Within ML-DFT-r2SCAN, the crystalline Al/amorphous ZrO2 interface, interfacial oxygen 4.5 nm⁻² (remark: a learned potential made the glass) is found to have an unrelaxed interfacial separation energy per unit area of 3.33 J/m2. the AuBe/amorphous HfSiO4 interface was studied in ML-DFT-r2SCAN (remark: a learned potential made the glass), where its unrelaxed interfacial separation energy per unit area equals 1.66 J/m2. the Ga3Ta/amorphous SiO2 interface was studied in ML-DFT-r2SCAN (remark: a learned potential made the glass), where its unrelaxed interfacial separation energy per unit area equals 0.12 J/m2. the crystalline IrMo/amorphous HfO2 interface, interfacial oxygen 4.5 nm⁻² was studied in ML-DFT-r2SCAN (remark: a learned potential made the glass), where its unrelaxed interfacial separation energy per unit area equals 2.95 J/m2. the largely disordered Cu3Zr/amorphous Al2O3 interface was studied in ML-DFT-r2SCAN (remark: a learned potential made the glass), where its unrelaxed interfacial separation energy per unit area equals 2.90 J/m2. Within ML-DFT-r2SCAN, SnTa on amorphous HfSiO4 with 4.5 O/nm² between them (remark: a learned potential made the glass) is found to have an unrelaxed interfacial separation energy per unit area of 1.10 J/m2. the Ru3W/amorphous Al2O3 interface, interfacial oxygen 7 nm⁻² was studied in ML-DFT-r2SCAN (remark: a learned potential made the glass), where its unrelaxed interfacial separation energy per unit area equals 1.70 J/m2. the W3Au/amorphous Al2O3 interface was studied in ML-DFT-r2SCAN (remark: a learned potential made the glass), where its unrelaxed interfacial separation energy per unit area equals 1.45 J/m2. crystalline W3MoC4 on amorphous HfO2 was studied in ML-DFT-r2SCAN (remark: a learned potential made the glass), where its unrelaxed interfacial separation energy per unit area equals 1.62 J/m2. Within ML-DFT-r2SCAN, largely disordered Zr3Pt on amorphous Al2O3 (remark: a learned potential made the glass) is found to have an unrelaxed interfacial separation energy per unit area of 3.88 J/m2. Within ML-DFT-r2SCAN, the Sb/amorphous ZrO2 interface, interfacial oxygen 2 nm⁻² (remark: a learned potential made the glass) is found to have an unrelaxed interfacial separation energy per unit area of 1.32 J/m2. the Ba3Cd/amorphous Al2O3 interface was studied in ML-DFT-r2SCAN (remark: a learned potential made the glass), where its unrelaxed interfacial separation energy per unit area equals 2.36 J/m2. Within ML-DFT-r2SCAN, Zr3Ag on amorphous HfSiO4 (remark: a learned potential made the glass) is found to have an unrelaxed interfacial separation energy per unit area of 1.99 J/m2. Within ML-DFT-r2SCAN, the crystalline MoW/amorphous HfSiO4 interface, interfacial oxygen 2 nm⁻² (remark: a learned potential made the glass) is found to have an unrelaxed interfacial separation energy per unit area of 1.53 J/m2. Within ML-DFT-r2SCAN, In3Hf on amorphous ZrO2 with 4.5 O/nm² between them (remark: a learned potential made the glass) is found to have an unrelaxed interfacial separation energy per unit area of 3.11 J/m2. the AuZr/amorphous ZrO2 interface, interfacial oxygen 4.5 nm⁻² was studied in ML-DFT-r2SCAN (remark: a learned potential made the glass), where its unrelaxed interfacial separation energy per unit area equals 4.13 J/m2.